A fitted model's guesses for real and hypothetical materials (not simulated directly):

When a Cu-on-Hg antisite in CaHgCu2Se4 in I-4 is calculated with ML-DFT-HSE06 (remark: further charges may be stable), the transition level ε(−1/0) measured down from the CBM is 0.7 eV.
When a Te-on-Cd antisite in Cd3TeS2 in Fdd2 is calculated with ML-DD-RSH-CAM (remark: further charges may be stable), the transition level ε(−1/0) measured down from the CBM is 0.3 eV.
We ran ML-DFT-HSE06 on F-site S in PdRb2F6 in Fm-3m (remark: further charges may be stable) and found that its transition level ε(−1/0) measured down from the CBM is 0.3 eV.
When Zn-site Li in ordered Hg0.5Zn0.5Se in Pna2_1 is calculated with ML-DFT-HSE06 (remark: further charges may be stable), the transition level ε(−1/0) measured down from the CBM is 1.1 eV.
When P-site O in ordered MnSb0.125P0.875 in F-43m is calculated with ML-DFT-HSE06 (remark: further charges may be stable), the transition level ε(−1/0) measured down from the CBM is 0.3 eV.
When a Bi vacancy in BiYSeS2 in R3m is calculated with ML-DFT-HSE06 (remark: further charges may be stable), the transition level ε(−1/0) measured down from the CBM is 1.5 eV.
When a native vanadium interstitial in SbVO4 in I4_1/a is calculated with ML-DD-RSH-CAM (remark: further charges may be stable), the transition level ε(−1/0) measured down from the CBM is 0.6 eV.
When Li on Zn's site in Cd3ZnTe4 in I-42m is calculated with ML-DFT-HSE06 (remark: further charges may be stable), the transition level ε(−1/0) measured down from the CBM is 1.7 eV.
We ran ML-r²SCAN+rVV10 with HSE06 band edges on S-site Br in ordered WSe0.5S1.5 in Pm (remark: further charges may be stable) and found that its transition level ε(−1/0) measured down from the CBM is 0.1 eV.
When a Ba vacancy in NpAg2Ba2S5 in C2/m is calculated with ML-r²SCAN with HSE06 band edges (remark: further charges may be stable), the transition level ε(−1/0) measured down from the CBM is 1.7 eV.
We ran ML-DFT-HSE06 on F-site O in IrYF6 in R-3 (remark: further charges may be stable) and found that its transition level ε(−1/0) measured down from the CBM is 2.5 eV.
When a Te-on-Cd antisite in Cd2MnTe3 in Cc is calculated with ML-r²SCAN+rVV10 with HSE06 band edges (remark: further charges may be stable), the transition level ε(−1/0) measured down from the CBM is 0.6 eV.